Machine-learning estimates, not calculations

According to estimated r2SCAN+rVV10, Fm3̄m ErSb(100) on top of Fm3̄m Co(111) has an interface separation energy of 2.4 J/m2.
At the estimated r2SCAN+rVV10 level, Fm-3m YH2(110) on P-6m2 TaN(10-11) shows an interface separation energy of 3 J/m2.
At the estimated r2SCAN+rVV10 level, R3̄m PdCoO₂(011̄2) on top of Cmc2₁ BaMgF₄(010) (remark: this method failed a lab check: work of separation) shows an interface separation energy of 0.7 J/m2.
At the estimated r2SCAN+rVV10 level, Fm3̄m Co₂MnSi(111) on top of P6₃/mmc Zn(0001) shows an interface separation energy of 3.2 J/m2.
According to estimated r2SCAN+rVV10, Pbcn Rh2S3(100) on I4/mmm BaO2(001) has an interface separation energy of 0.6 J/m2.
At the estimated r2SCAN+rVV10 level, Im-3m W(110) on Pnma FeB(001) shows an interface separation energy of 5.1 J/m2.
At the estimated r2SCAN+rVV10 level, R3̄c Cr₂O₃(0001) on top of F4̄3m AlSb(111)B shows an interface separation energy of 2.1 J/m2.
According to estimated r2SCAN+rVV10, Pm3̄m ScPd₃(111) on top of P4/mmm NbIr(101) has an interface separation energy of 4.2 J/m2.
At the estimated r2SCAN+rVV10 level, P6̄m2 TaN(112̄0) on top of P3̄m1 BaMg₂As₂(0001) (remark: this method failed a lab check: work of separation) shows an interface separation energy of 2 J/m2.
According to estimated r2SCAN+rVV10, Fm-3m TiN(100) on P213 FeSi(100) (remark: this method failed a lab check: work of separation) has an interface separation energy of 3.4 J/m2.
According to estimated r2SCAN+rVV10, P6₃/mmc Re(101̄1) on top of I4/mmm Th₂N₂Te(103) (remark: this method failed a lab check: work of separation) has an interface separation energy of 2.3 J/m2.
At the estimated r2SCAN+rVV10 level, P4/mbm Hf₃Ge₂(110) on top of Pm3̄m YZn(100) shows an interface separation energy of 3.3 J/m2.